Machine-learning estimates, not calculations

[ML-r²SCAN+rVV10] rhombohedral Ni3S2 (10-11) deposited on MAX-phase Ti2AlN (0001): work of separation = 3.8 J/m²